These calculated values have been blurred a little, so none is exact

When Bi on Si's site next to C on Si's site in diamond cubic Si (Fd-3m) is calculated with approximate HSE, the binding energy (positive if they attract) (Bi_Si(+1) + C_Si(0) → Bi_Si–C_Si(+1)) is 0.01 eV.
When a Na_i-Hf_Si pair in alpha-quartz silica is calculated with approximate HSE (remark: the host may rearrange around Hf_Si–Na_i(-1); the host may rearrange around Na_i(-1)), the binding energy (positive if they attract) (Hf_Si(0) + Na_i(-1) → Hf_Si–Na_i(-1)) is 0.91 eV.
We ran approximate HSE on Ge on Ga's site next to a vacancy of N in wurtzite GaN (P63mc) and found that its binding energy (positive if they attract) (Ge_Ga(+1) + v_N(+1) → Ge_Ga–v_N(+2)) is -0.64 eV.
We ran approximate HSE on a Ti_Al-Be_Al pair in aluminum nitride and found that its binding energy (positive if they attract) (Be_Al(0) + Ti_Al(+1) → Be_Al–Ti_Al(+1)) is 0.3 eV.
We ran approximate HSE on an O_C-Mg_C pair in cubic diamond (carbon) and found that its binding energy (positive if they attract) (Mg_C(-2) + O_C(0) → Mg_C–O_C(-2)) is 4.6 eV.
We ran approximate HSE on a Zr_Hf-Sr_Hf pair in hafnium oxide (No. 29) and found that its binding energy (positive if they attract) (Sr_Hf(0) + Zr_Hf(0) → Sr_Hf–Zr_Hf(0)) is 0.11 eV.
When an Y_Al-Ca_Al pair in alpha-alumina is calculated with approximate HSE, the binding energy (positive if they attract) (between neutral defects) is 0.54 eV.
We ran approximate HSE on Cl on S's site next to F on S's site in 2H-MoS2 (P63/mmc) and found that its binding energy (positive if they attract) (Cl_S(0) + F_S(0) → Cl_S–F_S(0)) is 0.26 eV.
When a F_i-N_O pair in bixbyite indium oxide is calculated with approximate HSE (remark: N_O–F_i(0) can rearrange into a lower defect; the host may rearrange around N_O–F_i(0); N_O–F_i can rearrange into a lower defect; F_i can rearrange into a lower defect), the binding energy (positive if they attract) (between neutral defects) is 1.5 eV.
When O on C's site next to P on Si's site in 3C-SiC (F-43m) is calculated with approximate HSE, the binding energy (positive if they attract) (O_C(+2) + P_Si(+1) → O_C–P_Si(+3)) is -1.71 eV.
We ran approximate HSE on a H_i-S_O pair in zinc oxide (remark: the host may rearrange around S_O(+2)) and found that its binding energy (positive if they attract) (Fermi level at the valence band's top) is -0.39 eV.
We ran approximate HSE on a V_Se-Li_Zn pair in zinc selenide and found that its binding energy (positive if they attract) (between neutral defects) is 1.21 eV.
When a W_Hf-Sr_Hf pair in HZO (No. 7) (compositionally ordered alloy) is calculated with approximate HSE, the binding energy (positive if they attract) (Sr_Hf(-2) + W_Hf(+2) → Sr_Hf–W_Hf(0)) is 0.88 eV.
We ran approximate HSE on F on O's site next to a vacancy of Sn in rutile SnO2 (P42/mnm) (remark: the host may rearrange around F_O–v_Sn(0); F_O–v_Sn can rearrange into a lower defect; v_Sn(0) can rearrange into a lower defect; the host may rearrange around v_Sn(0); v_Sn can rearrange into a lower defect) and found that its binding energy (positive if they attract) (between neutral defects) is 2.64 eV.
We ran approximate HSE on a P_Si-La_Zr pair in zirconium silicate (No. 141) and found that its binding energy (positive if they attract) (La_Zr(-1) + P_Si(-1) → La_Zr–P_Si(-2)) is 0.34 eV.
When a H_i-Mg_Ti pair in tetragonal strontium titanate is calculated with approximate HSE (remark: sensitive to the host's soft mode; the perfect host can distort, which the reference lacks), the binding energy (positive if they attract) (Fermi level at the conduction band's bottom) is -0.12 eV.